Machine-learning estimates for real and hypothetical materials (not first-principles results)

When Pd12Mo3NbZr16 (P4/mmm) is calculated with ML-DFT-r2SCAN, the formation enthalpy is -0.51 eV atom⁻¹.
We ran ML-DFT-HSE06 on C5H10N2O6 (P21) and found that its predicted energy band gap is 5.95 eV.